Rough figures, taken from calculations and perturbed at random

zinc-blende GaAs, nearest-neighbour pair of the As-on-Ga substitution and the H_i defect; approximate HSE06; pair binding energy at total charge -1: 0.95 eV
baddeleyite-type HfO2, La_Hf-Sc_Hf pair; approximate HSE06 (remark: the host may rearrange around La_Hf–Sc_Hf(+1); a lower state of La_Hf–Sc_Hf(+1) may be missing; the host may rearrange around La_Hf(+1)); fixed-charge binding energy for La_Hf(+1) + Sc_Hf(0) → La_Hf–Sc_Hf(+1): 1.49 eV
rhombohedral LaAlO3, nearest-neighbor pair of a missing La atom and a Mg atom occupying an Al site; approximate HSE06 (remark: the host may rearrange around Mg_Al–v_La(0)); binding energy (positive if they attract) (Mg_Al(0) + v_La(0) → Mg_Al–v_La(0)): 1.62 eV
2H-MoS2, H_i defect directly beside W on the Mo sublattice; approximate HSE06; binding energy (attraction positive) for W_Mo(0) + H_i(-1) → W_Mo–H_i(-1): -0.08 eV
α-Al2O3, Zn at a site normally held by Al directly beside substitutional F on the O site; approximate HSE06; binding energy (positive if they attract) (Fermi level at the conduction band's bottom): 0.52 eV
wurtzite AlN, B on Al's site next to a vacancy of N; approximate HSE06 (remark: B_Al–v_N can rearrange into a lower defect); ε(+2/+1) above the valence band maximum: 0.93 eV
rutile SnO2 [P42/mnm], V_Sn-H_i complex; approximate HSE06 (remark: v_Sn–H_i can rearrange into a lower defect); transition level for -2/-3 relative to the VBM: 1.94 eV
C54 TiSi2, Nb on Ti moving with a neighbouring V_Ti; approximate r2SCAN; migration barrier (in all three dimensions): 4.59 eV
wurtzite GaN, nearest-neighbor pair of Cd on the Ga site and a Cd atom occupying a Ga site; approximate HSE06; charge-conserving binding energy for Cd_Ga(0) + Cd_Ga(0) → Cd_Ga–Cd_Ga(0): -0.22 eV
HfZrO4 [Pc], complex of Ga on the Hf site and a H atom at an interstitial site, an ordered alloy; approximate HSE06; (+1/0) level measured from the valence band maximum: 0.47 eV
InGaZnO4 [P2/m], Li replacing a Zn atom next to Zn in place of one Ga atom, an ordered alloy; approximate HSE06; ε(0/-1) above the valence band maximum: 0.52 eV
cubic Sc2O3, V_O defect next to Si on the Sc sublattice; approximate HSE06; E_B (neutral): 0.99 eV
GaP, Al on interstitial sites in charge state +1, zinc-blende; approximate HSE06; long-range migration barrier (in all three dimensions): 1.35 eV
bixbyite In2O3, nearest-neighbour configuration of Mg occupying one In site and an empty O lattice site; approximate HSE06; pair binding energy for a Fermi level at the conduction band's bottom: 1.05 eV
SiGe, ordered as zinc blende (the real alloy is random), As_Si-B_Ge pair; approximate HSE06; neutral complex dissociation energy: 1.11 eV
diamond-cubic Ge [Fd-3m], Sb on Ge's site next to Sb on Ge's site; approximate HSE06; binding energy (positive if they attract) (Fermi level at the valence band's top): -0.3 eV
Al [Fm-3m], Sn_Al–V_Al pair, fcc; approximate r2SCAN; migration barrier (in all three dimensions): 0.85 eV
beta-Ga2O3, Zr on the Ga sublattice directly beside substitutional Ti on the Ga site; approximate HSE06; complex binding energy with E_F at mid-gap: -0.63 eV
Pt [Fm-3m], vacancy-mediated Re_Pt (V_Pt partner), fcc; approximate r2SCAN; migration barrier (in all three dimensions): 3.02 eV
Si2N2O [Cmc21], complex of an empty Si lattice site and a single O atom replacing N at nearest-neighbour separation; approximate HSE06 (remark: O_N–v_Si can rearrange into a lower defect); ε(+1/0) above the valence band maximum: 0.86 eV
diamond cubic Si [Fd-3m], Au_Si-Cr_i pair; approximate HSE06; binding energy (positive if they attract) (Au_Si(-1) + Cr_i(+1) → Au_Si–Cr_i(0)): 1.49 eV
litharge-type SnO, V_O defect immediately neighbouring H at an interstitial site; approximate HSE06 (remark: the atom fills the vacancy); binding energy (Fermi level at mid-gap): 1.22 eV
4H-SiC, nearest-neighbor pair of a Ga atom occupying a Si site and C at a Si site; approximate HSE06; neutral binding energy: 0.45 eV
α-quartz SiO2, interstitial F paired with F on the O sublattice at nearest-neighbour distance; approximate HSE06; location of ε(0/-2) above the valence band edge: 6.76 eV